Estimates, from a fitted model

For each compound: ML-estimated heat of formation [eV atom⁻¹]; ML-estimated room-temperature thermal conductivity [W/(m K)]; ML-estimated volume per atom [Å³]
bismuth selenochloride (BiSeCl) (P3m1, #156) -0.65, 1.1, 28
VB6 -0.27, 41, 7.8
Pb5Te3 -0.24, 1.4, 33
Ce0.1Gd0.9Pd3Si0.44 -0.87, 16, 17.0
cobalt(III) bromide (CoBr3) -0.59, 1.3, 26
dichlorine monoxide (Cl2O) 0.02, 2.4, 22
LaAgF4 -3.31, 1.3, 15.3
Cu3BiSe4 -0.23, 4.3, 23